The numbers that follow are not calculations or measurements: all are machine-learned estimates of what the specified method would give. Some random noise has been added.

For Co at an interstitial site adjacent to an extra Ti atom between lattice sites in germanium, the surrogate HSE06 pairing energy (isolated neutral defects minus neutral pair, positive if bound) is 1.51 eV.
Note on an extra Zn atom on the monolayer with the Ge-on-W substitution as its nearest neighbour in monolayer WSe2: association energy (energy released on pairing, with all species neutral) with surrogate HSE06 is about 2.6 eV.
What does surrogate HSE06 give for the complex binding energy (sum of the two neutral formation energies minus that of the neutral pair) of Ge with a single Re atom replacing Ge sitting right next to a substitutional Ni atom? about 0.8 eV.
With the surrogate r2SCAN functional, the bulk-to-interface transfer energy (dopant energy at the best interface site minus that in the semiconductor) for one Zn atom in place of a host Si atom sitting between the amorphous Sc2O3 film and the Si3Ge(001) surface (remark: an idealized interface; a learned potential made the glass) works out to about -0.3 eV.
System: substitutional Co on the Si site with the W_Si substitutional defect as its nearest neighbour in 4H-SiC; functional: surrogate HSE06; pairing energy (isolated neutral defects minus neutral pair, positive if bound): about 1.1 eV.
The surrogate HSE06 result for the association energy (energy released on pairing, with all species neutral) of Cr on a host lattice site immediately neighbouring an extra Cu atom between lattice sites in silicon is 2.8 eV.
Method: surrogate HSE06; property: binding energy (energy released when two neutral defects form a neutral pair); structure: Bi on the Ge sublattice and substitutional Au on neighbouring sites in Ge; value: about 0.7 eV.
